Surrogate-model predictions

compound  method  remark  work of separation [J/m2]
Pm3̄m LaPd₃(100)/P2₁/c MoO₂(010) junction  estimated r2SCAN+rVV10  -  2
P6222 NbGe2(0001) on P-31c Ti3O(0001)  estimated r2SCAN+rVV10  -  4.7
P4/mmm TiAlN2(110) [rock salt (100)] on I-4m2 KGa3(112)  estimated r2SCAN+rVV10  this method failed a lab check: work of separation  1
R3̄c Ni₃C(011̄2)/Pm3̄m LaB₆(111) junction  estimated r2SCAN+rVV10  -  3.1
Im3̄m Na(110)/P4/nmm AgLaOS(102) junction  estimated r2SCAN+rVV10  this method failed a lab check: work of separation  0.7
Rh(001)/rock salt-structured BaO(110) interface  estimated r2SCAN+rVV10  this method failed a lab check: a work of adhesion's change between two substrates  1.6
I4/mmm Ba₂ZnN₂(001)/F4̄3m GaSb(100) junction  estimated r2SCAN+rVV10  -  1.5
I4/mcm Co₂B(101)/I4̄2d CuInSe₂(110) junction  estimated r2SCAN+rVV10  this method failed a lab check: work of separation  1.7
Nb(110) on Ni2Si(210) (Co2Si structure)  estimated r2SCAN+rVV10  this method has passed no lab check, and failed one on pairs that react  4.4
Pnma Cd₂GeAs₄(001)/P2/c YTaO₄(010) junction  estimated r2SCAN+rVV10  -  0.5
Fm3̄m PaN(100)/Fddd TiSi₂(010) junction  estimated r2SCAN+rVV10  -  1.9
Ru(0001) on Mo2C(111) (ζ-Fe2N structure)  estimated r2SCAN+rVV10  this method has passed no lab check, and failed one on pairs that react  4.3